Formula; Symmetry; Functional; Resistivity at 300 K [μΩ cm]
TiGe; Cm; ML-DFT-r2SCAN; 43.2